Compound; Functional; Remark; Electron Schottky barrier [eV]
interface between Pd5B2 and Ga2AsSb (001); ML-r2SCAN with HSE06 band edges; this method failed a lab check; 0.19
interface between V3Rh and 6H-SiC (000-1); ML-r2SCAN with HSE06 band edges; this method failed a lab check; 1.21
NbPt2 on H-terminated diamond(111); ML-r2SCAN with HSE06 band edges; this method failed a lab check; 4.70
interface between Pt3Zn and CdSe (0001); ML-r2SCAN with HSE06 band edges; this method failed a lab check; 0.06
interface between ScGa2 and GaN (0001); ML-r2SCAN with HSE06 band edges; this method failed a lab check; 0.72
interface between PdTe and β-Ga2O3 (001); ML-r2SCAN with HSE06 band edges; this method failed a lab check; 1.24
interface between ZrIr3 and Ge (100); ML-r2SCAN with HSE06 band edges; this method failed a lab check; 0.51
interface between Gd and 4H-SiC (0001); ML-r2SCAN with HSE06 band edges; "this method failed a lab check; 4f levels left out"; 1.09
interface between ScPd3 and AlGaN2 (000-1); ML-r2SCAN with HSE06 band edges; this method failed a lab check; 1.43
interface between ZrNi and c-BN (110); ML-r2SCAN with HSE06 band edges; this method failed a lab check; 3.07
interface between PdH and AlAs (001); ML-r2SCAN with HSE06 band edges; this method failed a lab check; 0.92
interface between Zr2Si and AlN (000-1); ML-r2SCAN with HSE06 band edges; this method failed a lab check; 1.96
interface between RhO2 and 6H-SiC (0001); ML-r2SCAN with HSE06 band edges; this method failed a lab check; 1.62
interface between Sc3RuC4 and H-terminated diamond (100); ML-r2SCAN with HSE06 band edges; this method failed a lab check; 4.60
interface between YB2 and diamond (111); ML-r2SCAN with HSE06 band edges; this method failed a lab check; 4.23
interface between LuSi and Ga2AsP (001); ML-r2SCAN with HSE06 band edges; this method failed a lab check; 0.80
interface between ReSi and N-terminated diamond (100); ML-r2SCAN with HSE06 band edges; this method failed a lab check; 3.23
interface between Zr2Ga and AlGaN2 (000-1); ML-r2SCAN with HSE06 band edges; this method failed a lab check; 1.65
VPt3 on O-terminated diamond(110); ML-r2SCAN with HSE06 band edges; this method failed a lab check; 3.45
interface between NbPt2 and Si (100), with segregated W; ML-r2SCAN with HSE06 band edges; this method failed a lab check; 0.64
Sn on β-Ga2O3(001); ML-r2SCAN with HSE06 band edges; this method failed a lab check; 0.84
Rh2P on H-terminated diamond(110); ML-r2SCAN with HSE06 band edges; this method failed a lab check; 4.91
ScCu2Ga on SiGe(001); ML-r2SCAN with HSE06 band edges; this method failed a lab check; 0.31
La5Si3 on CdZnTe2(001); ML-r2SCAN with HSE06 band edges; this method failed a lab check; 0.09